* sodium metathioborate (NaBS2) (R-3m), (10-11) surface, from the bulk band edges: ML-hybrid DFT (HSE06) IP 6.23 eV
* Ge3O7Pb (P21/m), (001) surface, from the bulk band edges: ML-DFT (r2SCAN) IP 6.23 eV
* Ag16Al8B7GaO32 (P-1), (011) surface, from the bulk band edges: ML-DFT (r2SCAN) IP 5.63 eV
* Cs3N18Pd (Pca21), (100) surface, from the bulk band edges: ML-hybrid DFT (HSE06) IP 6.28 eV
* Au3F23Hg2Pd4 (P-1), (010) surface, from the bulk band edges: ML-DFT (r2SCAN) IP 8.08 eV
* Ga2MgN4Si (I-42m), (101) surface, from the bulk band edges: ML-DFT (r2SCAN) IP 5.61 eV
* NdO8Pd2Sb (P-31c), (10-10) surface, from the bulk band edges: ML-hybrid DFT (HSE06) (remark: 4f levels left out) IP 7.66 eV
* Fe2O9W2 (Cmc21), (221) surface, from the bulk band edges: ML-hybrid DFT (HSE06) IP 8.89 eV
* ordered BeSnAs0.5P1.5 (C2), (100) surface, from the bulk band edges: ML-hybrid DFT (HSE06) IP 5.56 eV
* ordered BeCd1.75Hg0.25S3 (Cmc21), (100) surface, from the bulk band edges: ML-hybrid DFT (HSE06) IP 6.64 eV
* Br4FeNa2 (Cmmm), (201) surface, from the bulk band edges: ML-r²SCAN+U IP 6.02 eV
* BaCuLaO3 (Cmcm), (100) surface, from the bulk band edges: ML-DFT (r2SCAN) IP 3.50 eV
* Ca2NiF6 (I4/mmm), (103) surface, from the bulk band edges: ML-hybrid DFT (HSE06) IP 8.69 eV
* SrCu2(SeO3)2Br2 (P-1), (100) surface, from the bulk band edges: ML-hybrid DFT (HSE06) IP 7.52 eV
* As2CdRa2 (Ibam), (110) surface, from the bulk band edges: ML-r²SCAN+rVV10 IP 2.40 eV
* Li5O4PTe (P4/nmm), (001) surface, from the bulk band edges: ML-hybrid DFT (HSE06) IP 5.99 eV
* Sr8Ca2Ti3PtS18 (R-3m), (10-17) surface, from the bulk band edges: ML-r²SCAN+rVV10 IP 4.87 eV
* Ca3LaP3 (P213), (100) surface, from the bulk band edges: ML-r²SCAN+rVV10 IP 3.70 eV
* Zn2SnSiP4 (P21), (001) surface, from the bulk band edges: ML-hybrid DFT (HSE06) IP 5.55 eV
* BKLi2O3 (Pnma), (010) surface, from the bulk band edges: ML-hybrid DFT (HSE06) IP 5.90 eV
* O32Sn7TcW8 (C2), (110) surface, from the bulk band edges: ML-DFT (r2SCAN) IP 5.57 eV
* K4Ni3S14 (Cmce), (110) surface, from the bulk band edges: ML-DFT (r2SCAN) IP 4.46 eV
* Hf3MnS8 (R-3m), (0001) surface, from the bulk band edges: ML-r²SCAN+rVV10 IP 6.46 eV
* tantala (Ta2O5) (C2/c), (111) surface, from the bulk band edges: ML-DFT (r2SCAN) IP 7.72 eV